crystal & space group & system & functional & formation energy [eV] \\
\hline
As8Hf2LiO32Sc5 & #121 & neutral vacant oxygen site, O-rich conditions & ML-DFT-r2SCAN & 2.1 \\